Predictions of a model fitted to DFT (not simulated directly).

At the ML-r2SCAN+rVV10 level, a monoclinic Al$_{2}$O$_{3}$ (100)/trigonal BaMg$_{2}$Sb$_{2}$ (0001) junction (remark: this method failed a lab check) shows a work of separation of 0.57 J/m².

According to ML-r2SCAN+rVV10, a rock-salt KF (100)/cubic KHgF$_{3}$ (110) junction (remark: this method failed a lab check) has a work of separation of 0.47 J/m².

At the ML-r2SCAN+rVV10 level, an ilmenite-type CaSnO$_{3}$ (0001)/C15 ScNi$_{2}$ (111) junction (remark: this method failed a lab check) shows a work of separation of 2.70 J/m².

At the ML-r2SCAN+rVV10 level, a cubic Fe (110)/tetragonal HgCdTe$_{2}$ (001) [zincblende (100)] junction (remark: this method failed a lab check) shows a work of separation of 1.72 J/m².

At the ML-r2SCAN+rVV10 level, Pnma Ni2Si(101) on Cmcm Sr2Ta2O7(010) (remark: this method failed a lab check) shows a work of separation of 0.97 J/m².

At the ML-r2SCAN+rVV10 level, a 4H SiC (11-20)/cubic Cu$_{3}$TaSe$_{4}$ (100) junction (remark: this method failed a lab check) shows a work of separation of 0.98 J/m².

At the ML-r2SCAN+rVV10 level, Fm-3m NdTe(100) on P-3m1 CaMg2N2(0001) (remark: this method failed a lab check) shows a work of separation of 0.59 J/m².

At the ML-r2SCAN+rVV10 level, a palmierite-type Sr$_{3}$V$_{2}$O$_{8}$ (0001)/orthorhombic TiGe$_{2}$ (111) junction (remark: this method failed a lab check) shows a work of separation of 0.55 J/m².

According to ML-r2SCAN+rVV10, a hexagonal BN (0001)/tetragonal Zr$_{3}$Te (110) junction (remark: this method failed a lab check) has a work of separation of 0.87 J/m².

At the ML-r2SCAN+rVV10 level, a hexagonal Ho (0001)/bcc Mo (100) junction, coincidence cell 4 (remark: this method failed a lab check) shows a work of separation of 3.77 J/m².

According to ML-r2SCAN+rVV10, a monoclinic SrAl$_{4}$O$_{7}$ (110)/cubic CaS (100) junction (remark: this method failed a lab check) has a work of separation of 1.24 J/m².

According to ML-r2SCAN+rVV10, Pm-3n Nb3Ge(110) on Pnma SrHfO3(001), fit 2 (remark: this method failed a lab check) has a work of separation of 2.20 J/m².